Estimated by a model fitted to DFT

ML-estimated HSE06 run on α-Al2O3 (R-3c), Li on Al's site next to Mg on Al's site finished: binding energy (positive if they attract) (Fermi level at mid-gap) = -0.99 eV
ML-predicted r2SCAN run on monoclinic zirconium dioxide (P2_1/c, no. 14), vacancy-mediated Si diffusion on the O sublattice, neutral charge state finished: migration barrier = 2.63 eV
ML-HSE06 run on polar orthorhombic hafnia (Pca2_1, no. 29), substitutional Nb impurity at the Hf site neighboring a substitutional Mg impurity at the Hf site finished: binding energy (positive if they attract) (Mg_Hf(-2) + Nb_Hf(-1) → Mg_Hf–Nb_Hf(-3)) = -0.26 eV
surrogate HSE06 run on diamond cubic silicon (Fd-3m, no. 227), Na interstitial neighboring S on a lattice site finished: binding energy (positive if they attract) (between neutral defects) = 0.78 eV